Compound & Theory & Remark & Result \\
\hline
amorphous Si$_{0.11}$As$_{0.43}$Sb$_{0.15}$Te$_{0.31}$ & ML-DFT-HSE06 & a learned potential made the glass & estimated band gap excluding tail states 1.45 eV \\
amorphous Si85La10Mg5 oxide & ML-DFT-HSE06 & a learned potential made the glass & estimated band gap including tail states 5.82 eV \\
amorphous Ge$_{0.34}$Si$_{0.17}$Sb$_{0.15}$Se$_{0.34}$ & ML-r2SCAN+D3 & a learned potential made the glass & estimated band gap excluding tail states 1.27 eV \\
amorphous Ti$_{0.62}$Si$_{0.2}$Sc$_{0.1}$Sr$_{0.08}$O$_{1.87}$ & ML-DFT-r2SCAN & a learned potential made the glass & estimated band gap including tail states 3.06 eV \\
amorphous As36Sb24S19Se21 & ML-r2SCAN+D3 & a learned potential made the glass & estimated band gap excluding tail states 1.45 eV \\
amorphous Ge$_{0.65}$As$_{0.35}$ & ML-r2SCAN+D3 & a learned potential made the glass & estimated band gap excluding tail states 1.30 eV \\
amorphous Ge7Si10Se83 & ML-r2SCAN+D3 & a learned potential made the glass & estimated band gap excluding tail states 1.79 eV \\
amorphous Si$_{0.43}$Mg$_{0.3}$Y$_{0.17}$Ti$_{0.1}$O$_{1.615}$ & ML-DFT-HSE06 & a learned potential made the glass & estimated band gap including tail states 4.71 eV \\
amorphous Si76Al24 oxide & ML-DFT-HSE06 & a learned potential made the glass & estimated band gap including tail states 6.04 eV \\
amorphous Al$_{0.76}$Ta$_{0.24}$O$_{1.74}$ & ML-DFT-HSE06 & a learned potential made the glass & estimated band gap including tail states 5.08 eV \\
amorphous Ge$_{0.18}$Sb$_{0.11}$Te$_{0.39}$Se$_{0.32}$ & ML-DFT-HSE06 & a learned potential made the glass & estimated band gap excluding tail states 1.59 eV \\
amorphous Si$_{0.83}$Sr$_{0.1}$Mg$_{0.07}$O$_{1.83}$ & ML-DFT-r2SCAN & a learned potential made the glass & estimated band gap including tail states 4.48 eV \\
amorphous Si50Ge9Se30S11 & ML-r2SCAN+D3 & a learned potential made the glass & estimated band gap excluding tail states 1.72 eV \\
amorphous Sb59Al41 oxide & ML-DFT-r2SCAN & a learned potential made the glass & estimated band gap including tail states 2.72 eV \\
amorphous Si79La21 oxynitride with 8% N & ML-DFT-HSE06 & a learned potential made the glass & estimated band gap including tail states 5.03 eV \\
amorphous Si$_{0.56}$Al$_{0.37}$Ta$_{0.07}$O$_{1.85}$ & ML-DFT-r2SCAN & a learned potential made the glass & estimated band gap including tail states 4.21 eV \\
amorphous Ta40Sc37Si23 oxide & ML-DFT-r2SCAN & a learned potential made the glass & estimated band gap including tail states 3.90 eV \\
amorphous silicon scandium oxynitride (Sc/(Si+Sc) = 0.13, N/(N+O) = 0.22) & ML-DFT-r2SCAN & a learned potential made the glass & estimated band gap including tail states 3.41 eV \\
amorphous Si41Al30Mg29 oxide & ML-DFT-r2SCAN & a learned potential made the glass & estimated band gap including tail states 4.26 eV \\
amorphous Ge91Al9 oxide & ML-DFT-HSE06 & a learned potential made the glass & estimated band gap including tail states 4.80 eV \\
amorphous Ga$_{0.16}$As$_{0.53}$Sb$_{0.07}$Se$_{0.24}$ & ML-DFT-HSE06 & a learned potential made the glass & estimated band gap excluding tail states 1.73 eV \\
amorphous Mg54Sr31Si15 oxide & ML-DFT-r2SCAN & a learned potential made the glass & estimated band gap including tail states 3.59 eV \\
amorphous Ge$_{0.37}$As$_{0.22}$Sb$_{0.12}$S$_{0.29}$ & ML-DFT-HSE06 & a learned potential made the glass & estimated band gap excluding tail states 1.62 eV \\
amorphous As93Mn7 oxynitride with 29% N & ML-DFT-r2SCAN & a learned potential made the glass & estimated band gap including tail states 2.22 eV \\
amorphous Si55Ta37Al8 oxide & ML-DFT-HSE06 & a learned potential made the glass & estimated band gap including tail states 5.03 eV \\
amorphous silicon magnesium oxynitride (Mg/(Si+Mg) = 0.32, N/(N+O) = 0.39) & ML-DFT-HSE06 & a learned potential made the glass & estimated band gap including tail states 4.25 eV \\
amorphous silicon tantalum magnesium oxynitride (Ta/(Si+Ta+Mg) = 0.14, Mg/(Si+Ta+Mg) = 0.04, N/(N+O) = 0.11) & ML-DFT-HSE06 & a learned potential made the glass & estimated band gap including tail states 4.04 eV \\
amorphous aluminum silicon oxynitride (Si/(Al+Si) = 0.49, N/(N+O) = 0.35) & ML-DFT-r2SCAN & a learned potential made the glass & estimated band gap including tail states 3.44 eV \\
amorphous Mg58Sb42 oxynitride with 39% N & ML-DFT-HSE06 & a learned potential made the glass & estimated band gap including tail states 2.86 eV \\
amorphous As$_{0.41}$Se$_{0.45}$S$_{0.14}$ & ML-r2SCAN+D3 & a learned potential made the glass & estimated band gap excluding tail states 1.74 eV \\
amorphous Sb14Ge30S33Se23 & ML-DFT-HSE06 & a learned potential made the glass & estimated band gap excluding tail states 2.13 eV \\
amorphous silicon tantalum oxynitride (Ta/(Si+Ta) = 0.25, N/(N+O) = 0.1) & ML-DFT-HSE06 & a learned potential made the glass & estimated band gap including tail states 3.99 eV \\